Values estimated by a neural network (not simulated directly).

neodymium (space group Fm-3m) / ML-r²SCAN / plasma frequency: 5.1 eV
BiHSe$_{2}$O$_{6}$ (space group Cc), Te atom occupying an O lattice site, in the growth that favours it most / ML-r²SCAN+rVV10 with HSE06 band edges (remark: further charges may be stable) / formation energy with Fermi level in mid gap: 3.7 eV
Lu$_{3}$RbO$_{5}$ (space group Cmcm) / ML-r²SCAN / formation energy: -3.4 eV/atom
monolayer HfS2 on HfTe2 / ML-r²SCAN+rVV10 / unrelaxed work of separation: 0.2 J/m²
Bi$_{2}$Mg$_{2}$Ca (space group P-3m1), Sn atom occupying a Bi lattice site / ML-HSE06 (remark: further charges may be stable) / transition level above valence band (0/-1): 0.0 eV
amorphous Al11Ge4Se85 / an ML model of a learned potential / density: 4.0 g/cm³
Cd2In3Sb3Te2 (space group Imm2) / ML-G0W0 with spin-orbit coupling / predicted band gap: 0.5 eV
a-HfO$_{2}$–crystalline HfN interface / ML-r²SCAN (remark: a learned potential made the glass) / unrelaxed work of separation: 2.8 J/m²
(201)-oriented UAgSmO$_{5}$ surface (space group C2/m) / ML-r²SCAN / surface energy: 0.7 J/m2
AuScSe2 (space group R-3m), (10-14) surface / ML-LDA / surface energy: 0.4 J/m2
AlAsSb (37.5% Sb)/AlSb, pseudomorphic on InP(001) / ML-HSE06+SOC (remark: this method failed a lab check) / hole barrier from the first layer into the second: -0.5 eV
hexagonal Ta$_{2}$AlC(0001) contact on tetragonal InGaP$_{2}$(001) [zincblende (100)] / ML-r²SCAN+rVV10 with HSE06 band edges (remark: this method failed a lab check) / electron barrier: 0.8 eV
a-HfO$_{2}$–largely disordered ScZn interface / ML-r²SCAN (remark: a learned potential made the glass) / unrelaxed work of separation: 3.8 J/m²
Ga$_{2}$CsP$_{2}$ (space group P-3m1) / ML-r²SCAN, from the Fermi surface / mean plasma frequency: 3.4 eV
B$_{2}$O$_{3}$-TiO$_{2}$-In$_{2}$O$_{3}$ glass (36.1 mol% TiO$_{2}$ and 14.8 mol% In$_{2}$O$_{3}$, balance B$_{2}$O$_{3}$) / ML-r²SCAN+rVV10 (remark: a learned potential made the glass) / formation energy: -2.6 eV/atom
ZnCaGe$_{2}$O$_{6}$ (space group C2/c) / ML-r²SCAN / static dielectric constant: 10